Approximate values from a learned model for materials that may not exist (not simulated directly):

Crystal	Space group	Functional	Imaginary part of the interband dielectric function at 5 eV
CuGe2Sb3	Cc	ML-r2SCAN	9.6
Gd4 Sb5 Y1	P-1, #2	ML-r2SCAN+rVV10	9.5